Task: estimate the ML-r²SCAN result for intermetallic CaTiZrMg$_{2}$ (space group #119).
Answer: elastic constant (C33) 73 GPa

Q: What does ML-r²SCAN give for As1 N1 Nb3 (space group #63)?
A: The elastic constant (C33) is 389 GPa.

Q: What does ML-r²SCAN give for intermetallic NbW$_{5}$Mo$_{6}$ (space group #71)?
A: The elastic constant (C33) is 475 GPa.

Task: estimate the ML-r2SCAN+rVV10 result for the strontium tin bismuth phosphide Sr$_{2}$Sn$_{2}$BiP (space group #99).
Answer: elastic constant (C33) 91 GPa

Task: estimate the ML-r²SCAN result for the neodymium zirconium gallium oxide Nd$_{3}$ZrGaO$_{8}$ (space group #14).
Answer: elastic constant (C33) 233 GPa

Q: What does ML-r²SCAN give for O8 S3 Zn2 (space group #15)?
A: The elastic constant (C33) is 69 GPa.

Task: estimate the ML-r²SCAN result for the manganese gallium molybdenum nitride Mn$_{10}$GaMoN$_{7}$ (space group #129).
Answer: elastic constant (C33) 250 GPa

Task: estimate the ML-r²SCAN result for BaLaCuSi3Ni4 (space group I-4m2).
Answer: elastic constant (C33) 112 GPa

Task: estimate the ML-r²SCAN result for the calcium nickel iron antimonide Ca$_{2}$NiFeSb$_{2}$ (space group #136).
Answer: elastic constant (C33) 112 GPa

Task: estimate the ML-r²SCAN result for In1 Se6 Sn4 Te2 Zr4 (space group #8).
Answer: elastic constant (C33) 74 GPa

Task: estimate the ML-r2SCAN+rVV10 result for the silver zinc indium sulfide AgZnInS$_{3}$ (space group #8).
Answer: elastic constant (C33) 97 GPa

Task: estimate the ML-r2SCAN+rVV10 result for Mg6 S5 Te1 (space group #12).
Answer: elastic constant (C33) 142 GPa

Task: estimate the ML-r²SCAN result for O11 Te4 Y2 (space group #14).
Answer: elastic constant (C33) 103 GPa

Q: What does ML-r2SCAN+U give for Ca2 Co2 O24 Se3 Ti6 (space group #2)?
A: The elastic constant (C33) is 166 GPa.

Task: estimate the ML-r2SCAN+U result for Sb2Ru3O8 (space group P63mc).
Answer: elastic constant (C33) 92 GPa

Task: estimate the ML-r²SCAN result for Al1 Ba2 Cl1 O3 (space group #129).
Answer: elastic constant (C33) 75 GPa